Predictions of a model fitted to DFT (not calculations)

We ran ML-r2SCAN+rVV10 and r2SCAN on tetragonal ordered Mg$_{0.5}$Cd$_{0.25}$Zn$_{0.25}$Se in No. 121 and found that its largest longitudinal g is 61 mV m/N. When a cubic Gd$_2$O$_3$(110)/TiO$_2$(100) [P4$_2$/mnm] junction is calculated with ML-r2SCAN+rVV10 with HSE06 band edges (remark: 4f levels left out), the conduction offset (film less substrate) is 2.20 eV. When Ir(001) on WC-ended W2C(110) (ζ-Fe2N structure) is calculated with ML-r2SCAN+rVV10 (remark: this method failed a lab check), the work of adhesion (at most twice the metal's surface energy) is 5.2 J/m². We ran ML-HSE06+D3 on Mg2ZnTe3 in Cc and found that its estimated band gap with spin-orbit coupling is 2.68 eV. When Ra4RhO2 in Cmcm is calculated with ML-r2SCAN+rVV10, the interband ε2 (1.5 eV) is 7.9. When monoclinic Ag$_6$Ga$_5$Nb in No. 12 is calculated with ML-r2SCAN, the absorption of a small sphere in water (400 to 700 nm) is 12.1 μm²/μm³. We ran ML-r2SCAN on orthorhombic KAg$_3$Zn$_2$ in No. 63 and found that its Young's modulus is 47.1 GPa. We ran ML-r2SCAN with spin–orbit coupling on Mn4Ge4SeS3O4 in C2/m and found that its valence spin splitting is 0.00 meV. When Co on Sb's site in LaSbO3 in P21/c is calculated with ML-r2SCAN+rVV10, against HSE06's band edges, the defect's deepest level, from the nearer band edge is 1.60 eV. When CdS$_{0.4375}$Se$_{0.3125}$Te$_{0.25}$/Zn$_{0.0625}$Cd$_{0.5625}$Mg$_{0.375}$S$_{0.375}$Te$_{0.625}$ on a (001) ZnTe substrate is calculated with ML-HSE06 with spin–orbit coupling, the estimated first layer's gap is 1.33 eV. When monoclinic Na$_5$U$_2$O$_4$F$_9$ in No. 15 is calculated with ML-r2SCAN, the transverse sound speed is 1.95 km/s. When rhombohedral BeW$_6$O$_{12}$ in No. 146 is calculated with ML-r2SCAN, the strongest infrared line's intensity is 3223 km/mol. When orthorhombic Fr$_2$FeS$_2$ in No. 72 is calculated with ML-r2SCAN+rVV10 shifted to the HSE06 gap, the refractive index at long wavelengths is 2.14. When orthorhombic Cs$_2$FrCoCl$_6$ in No. 71 is calculated with ML-r2SCAN+U+rVV10, the vibrational free energy (298 K) is -60 meV/atom. When TeAs4Se3S2 in P21 is calculated with ML-r2SCAN, the elastic constant (C66) is 12.1 GPa. We ran ML-r2SCAN+rVV10 shifted to the HSE06 gap on triclinic Pb$_{12}$H$_{11}$Cl$_2$S$_5$O$_2$ in No. 2 and found that its estimated onset above band gap is 0.235 eV. When AlGaP2 in R3m (at 300 K) is calculated with ML-r2SCAN, the four phonon percent of heat carrying phonons scattering is 6.3. We ran ML-r2SCAN on orthorhombic CaCu$_4$Al in No. 65 and found that its density is 5.74 g/cm³. We ran ML-r2SCAN on orthorhombic LiSbPdSe$_2$S in No. 19 and found that its cohesive energy with spin-orbit coupling is 3.32 eV/atom. When monoclinic RbZn$_3$In$_2$Br$_6$ in No. 12 is calculated with ML-r2SCAN with spin–orbit coupling, the r2SCAN gap with the coupling is 1.47 eV. We ran ML-r2SCAN with spin–orbit coupling on orthorhombic Sn$_2$BrF$_3$ in No. 63 and found that its conduction spin splitting is 0.0 meV. When Sc3Ga8Ni11 in P-3 is calculated with ML-r2SCAN, the least unscreened plasma energy over polarisations is 2.71 eV. When monoclinic Sc$_2$V$_4$Cr$_3$Si$_4$O$_{21}$ in No. 12 is calculated with ML-r2SCAN+U shifted to the HSE06 gap, the Abbe number is 15.5. We ran ML-r2SCAN+rVV10 on ThI3F in C2/m and found that its distance to the next conduction band is 0.23 eV. We ran ML-r2SCAN on Cu5AuSi4 in P4/mmm and found that its Young's modulus is 87 GPa. When orthorhombic LiHfTiS$_4$ in No. 74 is calculated with ML-r2SCAN, the mean sound speed is 2.88 km/s. We ran ML-r2SCAN shifted to the HSE06 gap on RbScPb in P4/nmm and found that its direct absorption at 589 nm is 33.7 per μm. When AuBe12 in I4/mmm is calculated with ML-r2SCAN, the absorption of a small sphere in water (700 to 1350 nm) is 6.22 μm²/μm³. We ran ML-r2SCAN+rVV10 on monoclinic C$_4$H$_8$AgNO$_3$S$_2$ in No. 14 and found that its estimated least direct gap slope with log volume is 1.94 eV. When cubic TiN(100)/YAs(110) [F$\bar{4}$3m] is calculated with ML-r2SCAN+rVV10, the shortest distance across is 2.55 Å. When orthorhombic Ta$_4$CdW$_2$Cl in No. 51 is calculated with ML-r2SCAN, the elastic constant (C11) is 250 GPa. When trigonal Zn$_2$MnTe$_3$ in No. 156 is calculated with ML-HSE06, the refractive index is 2.65.